These calculated values have been blurred a little, so none is exact

At the approximate HSE06 hybrid DFT level, the point defect Va<sub>O</sub> in θ-alumina shows a transition level below conduction band (+2/0) of 3.39 eV.

At the approximate HSE06 hybrid DFT level, C on O's site next to Sr on Hf's site in monoclinic HfO2 (P21/c) shows a transition level below conduction band (-1/-2) of 1.96 eV.

According to approximate HSE06 hybrid DFT, Mg on Si's site next to S on O's site in alpha-quartz SiO2 (P3221) has a transition level below conduction band (0/-1) of 3.94 eV.

At the approximate HSE06 hybrid DFT level, the O<sub>As</sub>-Va<sub>As</sub> complex in cubic aluminum arsenide (remark: the host may rearrange around O_As–v_As(-1); O_As–v_As(-2) can rearrange into a lower defect; O_As–v_As can rearrange into a lower defect; at or just beyond a band edge in HSE06) shows a transition level below conduction band (-1/-2) of -0.56 eV.

At the approximate HSE06 hybrid DFT level, the Be<sub>Si</sub>-P<sub>Si</sub> complex in 4H-silicon carbide (remark: at or just beyond a band edge in HSE06) shows a transition level below conduction band (+1/0) of 3.49 eV.

At the approximate HSE06 hybrid DFT level, the Ge<sub>Ga</sub>-Va<sub>Ga</sub> complex in beta-gallium oxide (remark: the host may rearrange around Ge_Ga–v_Ga(+1)) shows a transition level below conduction band (+1/0) of 3.92 eV.

According to approximate HSE06 hybrid DFT, the As<sub>B</sub>-Va<sub>B</sub> complex in cubic boron arsenide has a transition level below conduction band (+1/0) of 1.22 eV.

According to approximate HSE06 hybrid DFT, F on O's site next to a vacancy of O in cubic Y2O3 (Ia-3) (remark: at or just beyond a band edge in HSE06) has a transition level below conduction band (-2/-3) of 0.22 eV.

At the approximate HSE06 hybrid DFT level, Ta on Hf's site in HfZrO4 (Pc) (an ordered alloy) (remark: some electrons of Ta_Hf(-3) may be the host's own) shows a transition level below conduction band (-1/-3) of 0.21 eV.

According to approximate HSE06 hybrid DFT, the Mg<sub>Cu</sub>-H<sub>i</sub> complex in Cu<sub>2</sub>O (cuprous oxide) (Pn-3m) (remark: the host may rearrange around Mg_Cu–H_i(+1); the host may rearrange around Mg_Cu–H_i(0)) has a transition level below conduction band (+1/0) of 2.27 eV.

According to approximate HSE06 hybrid DFT, the C<sub>Ge</sub>-Va<sub>Ge</sub> complex in diamond-cubic germanium (Fd-3m) has a transition level below conduction band (0/-1) of 0.01 eV.

According to approximate HSE06 hybrid DFT, N on O's site next to a vacancy of O in bixbyite In2O3 (Ia-3) (remark: the host may rearrange around N_O–v_O(+4)) has a transition level below conduction band (+4/+1) of 1.43 eV.

According to approximate HSE06 hybrid DFT, Al on Zn's site next to N on O's site in wurtzite ZnO (P63mc) has a transition level below conduction band (+1/0) of 1.72 eV.

At the approximate HSE06 hybrid DFT level, the Sr<sub>La</sub>-Va<sub>La</sub> complex in rhombohedral perovskite lanthanum aluminate shows a transition level below conduction band (-3/-4) of 5 eV.